Machine-learning estimates for real and hypothetical materials (not first-principles results).

[ML-HSE06] SnAl₂MgP₄ (space group #7): predicted E_gap = 2.26 eV
[ML-HSE06] Ta₂Pd₃Se₈ (space group #164): predicted E_gap = 1.26 eV